{"compound": "bismuth (0001)/α-cristobalite-structured silica (001) interface", "method": "ML-r2SCAN+rVV10", "remark": "this method failed a lab check", "work of separation [J/m^2]": 0.75}
{"compound": "cadmium (0001)/TiO2-terminated barium titanate (001) interface", "method": "ML-r2SCAN+rVV10", "remark": "this method failed a lab check", "work of separation [J/m^2]": 0.73}